Machine-learning estimates, not calculations

ML-predicted HSE06 run on 4H-silicon carbide [P63mc, no. 186], complex formed by gallium incorporated on the carbon sublattice and selenium incorporated on the carbon sublattice finished: E_bind for Ga(C)⁻ + Se(C)⁰ → (Ga(C)–Se(C))⁻ (positive if bound) = 0.18 eV